Estimated by a model fitted to DFT

HfO2 in Pca21, As replacing an O atom next to interstitial F by estimated HSE06 -> neutral-state association energy 2.47 eV
quartz (SiO2) in P3_221, trigonal, defect pair of Sn at the Si position and interstitial vanadium by estimated DFT-HSE06 -> Eb (> 0 is attractive) for Sn_{Si}× + vanadium_{i}•• → (Sn_{Si}-vanadium_{i})•• 0.33 eV
diamond cubic Si, substitutional Ag next to a vanadium interstitial defect by estimated hybrid DFT (HSE06) (remark: shallow levels aren't counted) -> (2+/+) level relative to the valence band maximum 0.13 eV
cubic diamond (C), B on C's site next to Zn on C's site by ML-predicted HSE06 (remark: shallow levels aren't counted) -> 0/-1 thermodynamic level (from VBM) 1.6 eV
wurtzite AlN, C on N's site next to Sb on Al's site by ML-HSE06 (remark: shallow levels aren't counted) -> energy of the +1/-1 transition above the valence band top 4.37 eV
bulk hexagonal BN, W substituting for B beside a F atom occupying a N site by surrogate HSE06 -> fixed-charge binding energy (q = +2) 1.4 eV
InGaZnO4 in P2/m, S migration by the interstitial mechanism, ordered crystalline, charge -2 by ML-r2SCAN -> migration barrier 1.15 eV
sphalerite-type CdTe, La on Cd's site next to interstitial Cr by ML-HSE06 -> binding energy of the pair in charge state +2 -0.14 eV
Rh, P_Rh + V_Rh complex, fcc by surrogate r2SCAN -> migration barrier 1.37 eV
monoclinic Ga2O3, interstitial Ga and F at an interstitial site side by side by estimated HSE06 -> binding energy (Fermi level at mid-gap) 1.74 eV
monoclinic ZrO2, K interstitial beside a V_Zr vacancy by ML-predicted HSE06 -> binding energy (positive if they attract) (Fermi level at the conduction band's bottom) 2.67 eV
ceria (CeO<sub>2</sub>) in Fm-3m, Hf atom occupying a Ce lattice site neighboring interstitial vanadium by ML-predicted HSE06 -> association energy (energy released on pairing) for Hf<sub>Ce</sub><sup>0</sup> + vanadium<sub>i</sub><sup>4+</sup> -> (Hf<sub>Ce</sub>-vanadium<sub>i</sub>)<sup>4+</sup> 0.65 eV
bulk 2H-WS2, nearest-neighbor pair of an Y atom occupying a W site and a Li atom occupying a W site by surrogate HSE06 (remark: shallow levels aren't counted) -> 0/-1 thermodynamic level (from VBM) 0.39 eV
2H-molybdenum(IV) sulfide in P63/mmc, vanadium interstitial defect paired with a sodium interstitial defect by ML-predicted HSE06 -> pairing energy (isolated defects minus complex) for (Na_i-vanadium_i)^+2 from Na_i^+1 + vanadium_i^+1 -0.23 eV
cubic Y2O3 in Ia-3, Be-on-Y substitution adjacent to the Ge-on-Y substitution by estimated HSE06 -> binding energy (positive if they attract) (between neutral defects) 3.83 eV
zinc-blende ZnSe, B_Zn-Hf_Zn pair by ML-predicted HSE06 -> neutral binding energy 0.47 eV
orthorhombic Si2N2O, As_O-V_O complex by ML-estimated HSE06 -> energy lowering upon pairing, As_O(-1) + v_O(0) → As_O–v_O(-1) 0.58 eV
bulk 2H-WSe2, Lu_W-Zn_W complex by estimated HSE06 -> binding energy evaluated at the valence band's top 1.22 eV
MgO in Fm-3m, beryllium replacing a magnesium atom paired with nitrogen in place of one oxygen atom by estimated HSE06 (remark: shallow levels aren't counted) -> (+4/+3) level measured from the valence band maximum 0.04 eV
wurtzite GaN in P63mc, chlorine on the nitrogen site beside arsenic replacing a nitrogen atom by ML-HSE06 (remark: shallow levels aren't counted) -> transition level above valence band (+2/0) 2.99 eV
β-Si3N4, nearest-neighbor pair of oxygen on the nitrogen site and a Na_Si substitution by surrogate HSE06 -> binding energy of the neutral pair 5.52 eV
zinc-blende GaP, P-site N with an adjacent P vacancy, q = +1 by ML-estimated HSE06 -> energy barrier for diffusion (excluding formation) 2.84 eV
β-SiC, defect pair of an interstitial iron atom and substitutional vanadium on the carbon site by ML-predicted HSE06 -> E_b (vanadium_C• + Fe_i• → (vanadium_C-Fe_i)••, isolated defects minus complex) 0.12 eV
diamond-cubic Ge in Fd-3m, Bi on Ge's site next to interstitial Na by ML-estimated HSE06 -> binding energy (positive if they attract) (Bi_Ge(+1) + Na_i(+1) + 2 e⁻ → Bi_Ge–Na_i(0)) 0.08 eV